Predictions of a model fitted to DFT (not calculations).

- Na3OF [Pm-3m], (221)-oriented surface, from the bulk band edges: ML-r2SCAN ionization potential 3.37 eV